YSn3 on N-terminated diamond(111) | ML-r²SCAN with HSE06 band edges (remark: this method failed a lab check) | n-type SBH: 0.93 eV
Ag9Ge2O8(NO3) (space group P1) | ML-r2SCAN | estimated bandgap: 0.36 eV
InAs/In₀.₇₅Ga₀.₂₅As₀.₀₆₂₅P₀.₉₃₇₅ (substrate: GaAs(001)) | ML-HSE06+SOC (remark: this method failed a lab check) | valence band lineup (InAs measured from In₀.₇₅Ga₀.₂₅As₀.₀₆₂₅P₀.₉₃₇₅): 0.66 eV
hexagonal Ga (space group P6₃/mmc), dilute Mn impurity | ML-r2SCAN | ΔH_sol (elemental solute reference): -0.06 eV
TaN(101̄0) [P6̄m2] deposited on SrY₂O₄(101) | ML-r²SCAN+rVV10 with HSE06 band edges (remark: this method failed a lab check) | n-type SBH: 2.28 eV
Fe (space group P63/mmc), dilute Au solute | ML-r2SCAN | ΔH_sol (elemental solute reference): 0.85 eV
triclinic BaH₈Hg₈MgTa₈ (space group P1) | ML-r2SCAN | estimated bandgap: 0.00 eV
tetragonal RhSnZn (space group P4/nmm) | ML-r2SCAN | free-carrier plasma frequency: 5.61 eV